Formula & Symmetry & Case & Functional & Result \\
\hline
ScGa3(BO3)4 & R32 & - & ML-r2SCAN+rVV10 & bulk modulus K 212 GPa \\
Mg2(HPO3)F2 & Pnma & - & ML-r2SCAN+U & elastic shear modulus 46.2 GPa \\
Zn(AtO3)2·H2O & P21/c & (011) face & ML-r2SCAN & IP 6.69 eV \\
AlPtO4 & Cmmm & - & ML-r2SCAN & formation energy -1.66 eV per atom \\